Approximate values: calculated results with some random noise added.

Within approximate r2SCAN with HSE06 band edges, the n-type Schottky barrier for ZrN on Ge(111) (remark: this method failed its lab check) comes to 0.10 eV.
The approximate r2SCAN+rVV10 with HSE06 band edges data give the n-type Schottky barrier for tetragonal TiAlN$_2$(001) [rock salt (100)]/tetragonal ZnSnAs$_2$(100) (remark: this method failed a lab check: a barrier's change between two metals on one substrate) as -0.2 eV.
The n-type Schottky barrier for CoAl(110) bonded to BaO(110) (rock salt structure), according to approximate r2SCAN+rVV10 with HSE06 band edges, is 0.79 eV.
The n-type Schottky barrier that approximate r2SCAN+rVV10 with HSE06 band edges assigns to Pm-3m TbHg(100) on F-43m AlAs(110) (remark: this method failed a lab check: a barrier's change between two metals on one substrate; 4f levels left out) is 0.75 eV.
With the approximate r2SCAN with HSE06 band edges functional, the n-type Schottky barrier for AlSb(110) covered by Tb (remark: this method failed a lab check: a barrier's change between two contacts on one III–V crystal; this method failed a lab check: a barrier's change between two nitrides or other such compounds on Si or Ge; 4f levels left out) works out to about 1.07 eV.
System: 1L-α-In$_2$Se$_3$ (tetrahedral In down) supported on Zn(10-10) (remark: this method failed a lab check: a barrier's change between two contacts, against spectra); functional: approximate r2SCAN+rVV10 with HSE06 band edges; n-type Schottky barrier: about 0.01 eV.
The n-type Schottky barrier obtained with approximate r2SCAN+rVV10 with HSE06 band edges for orthorhombic Y$_3$Ge$_4$(001)/orthorhombic InPO$_4$(011) (remark: this method failed a lab check: a barrier's change between two metals on one substrate) is about 0.7 eV.
The predicted CBO (Ti$_2$Y$_2$O$_7$ − Ge$_7$Sn) for Ge$_7$Sn with an amorphous Ti$_2$Y$_2$O$_7$ overlayer (remark: a learned potential made the glass; this method failed its lab check), using approximate r2SCAN with hybrid band edges, is about 1.96 eV.
For MAX-phase Ti$_2$GaN(10-10)/hexagonal InGaO$_3$(0001) (remark: this method failed a lab check: a barrier's change between two metals on one substrate), the approximate r2SCAN+rVV10 with HSE06 band edges n-type Schottky barrier is about -0.72 eV.
For O-terminated diamond(001) covered by Ni (remark: this method failed its lab check), we find the approximate r2SCAN with HSE06 band edges n-type Schottky barrier to be 3.35 eV.
The n-type Schottky barrier that approximate r2SCAN+rVV10 with HSE06 band edges assigns to P63/mmc Ru(0001) on Fm-3m RbCl(100) (remark: this method failed a lab check: a barrier's change between two metals on one substrate) is about 1.81 eV.
Within the approximate r2SCAN with hybrid band edges approximation, the CBO (Sc$_{0.7}$Mg$_{0.3}$O$_{1.35}$ − 4H-SiC) for amorphous Sc0.7Mg0.3O1.35 on 4H-SiC (remark: a learned potential made the glass; this method failed a lab check: barrier for electrons) takes the value about 0.3 eV.
Q: What is the approximate r2SCAN+rVV10 with HSE06 band edges n-type Schottky barrier for cubic YSe(100)/trigonal Nd$_2$O$_2$S(0001) (remark: this method failed a lab check: a barrier's change between two metals on one substrate; 4f levels left out)? A: about 0.27 eV.
Using approximate r2SCAN+rVV10 with HSE06 band edges, we find that the n-type Schottky barrier for Ni(111) on BeO(10−10) (wurtzite structure) is 5.3 eV.
Approximate r2SCAN with HSE06 band edges | ZnO(000-1) covered by Gd$_5$Si$_3$ (remark: this method failed its lab check; 4f levels left out) | n-type Schottky barrier | about -0.2 eV
